Rough figures, taken from calculations and perturbed at random.

The table lists the approximate HSE06 hybrid DFT migration barrier (in all three dimensions) for Ni migration by the interstitial mechanism in CaF2 (Fm-3m, fluorite-type, charge 0) as 1.0 eV.
Within approximate HSE06 hybrid DFT, the transition level above valence band (+2/+1) for In on Hf's site next to a vacancy of O in monoclinic HfO2 (P21/c) comes to about 0.30 eV.
The binding energy (positive if they attract) (between neutral defects) obtained with approximate HSE06 hybrid DFT for a tin–vacancy defect pair (Sn$_\text{Ga}$–V$_\text{Ga}$) in As1 Ga1 (remark: Sn_Ga–v_Ga can rearrange into a lower defect; v_Ga can rearrange into a lower defect) is 1.15 eV.
In the case of Ge on In's site next to Ge on In's site in bixbyite In2O3 (Ia-3), the binding energy (positive if they attract) (between neutral defects) from approximate HSE06 hybrid DFT is -0.36 eV.
At the approximate HSE06 hybrid DFT level, the binding energy (positive if they attract) (between neutral defects) for a niobium–yttrium defect pair (Nb$_\text{Zr}$–Y$_\text{Zr}$) in monoclinic ZrO$_{2}$ (P2$_{1}$/c, No. 14) is about 3.77 eV.
The electron barrier from the lower sheet into the upper obtained with approximate r2SCAN+rVV10 with HSE06 band edges for PtSeS/PdS$_{2}$ bilayer is about -0.03 eV.
